Estimates from a network trained on simulations for known or invented materials (not simulated directly):

a-SiO2–Sc2O3 (93.6 mol% SiO2, 6.4 mol% Sc2O3) by an ML model of a learned potential → dens. 2.29 g cm⁻³
a-Al0.37Si0.33Ta0.3O1.4N0.37 by an ML model of a learned potential → dens. 4.47 g cm⁻³
a-Al0.55Si0.45O1.05N0.45 by an ML model of a learned potential → dens. 2.80 g cm⁻³
a-(MgO)0.795(La2O3)0.205 by an ML model of a learned potential → dens. 4.46 g cm⁻³
a-Ga32Sb7Te34Se27 (at.%) by an ML model of a learned potential → dens. 5.06 g cm⁻³
a-Si3Sb9Te78Se10 (at.%) by an ML model of a learned potential → dens. 5.65 g cm⁻³
a-(SiO2)0.824(Y2O3)0.176 by an ML model of a learned potential → dens. 3.10 g cm⁻³
a-Si0.56Zr0.44O1.17N0.55 by an ML model of a learned potential → dens. 3.90 g cm⁻³
a-(SrO)0.573(SiO2)0.385(Al2O3)0.042 by an ML model of a learned potential → dens. 3.72 g cm⁻³
a-Si7As38Sb18Se37 (at.%) by an ML model of a learned potential → dens. 4.56 g cm⁻³
amorphous Si59Al25Y16 oxide by an ML model of a learned potential → dens. 2.81 g cm⁻³
a-S75Ge25 by an ML model of a learned potential → dens. 2.27 g cm⁻³
a-Y0.51Si0.24Al0.19Ti0.06O1.28N0.24 by an ML model of a learned potential → dens. 4.19 g cm⁻³
a-(SiO2)0.578(SrO)0.311(Y2O3)0.111 by an ML model of a learned potential → dens. 3.59 g cm⁻³
a-(SiO2)0.632(Y2O3)0.252(TiO2)0.077(Al2O3)0.039 by an ML model of a learned potential → dens. 3.56 g cm⁻³
a-Si20Sb13Se11S56 (at.%) by an ML model of a learned potential → dens. 2.64 g cm⁻³
a-(SiO2)0.617(TiO2)0.319(Sc2O3)0.064 by an ML model of a learned potential → dens. 2.75 g cm⁻³
a-(SiO2)0.78(Y2O3)0.116(La2O3)0.104 by an ML model of a learned potential → dens. 3.57 g cm⁻³
amorphous Si62Y23Sc15 oxynitride with 29% N by an ML model of a learned potential → dens. 3.44 g cm⁻³
amorphous As18Ge18Te26Se38 by an ML model of a learned potential → dens. 4.59 g cm⁻³
amorphous Si45Y42Mg13 oxynitride with 37% N by an ML model of a learned potential → dens. 4.01 g cm⁻³
a-Ge17As15Se68 (at.%) by an ML model of a learned potential → dens. 4.01 g cm⁻³
a-Si23As21Se56 (at.%) by an ML model of a learned potential → dens. 3.41 g cm⁻³
a-GeO2–Al2O3–TiO2 (89.1 mol% GeO2, 3.6 mol% Al2O3, 7.3 mol% TiO2) by an ML model of a learned potential → dens. 3.15 g cm⁻³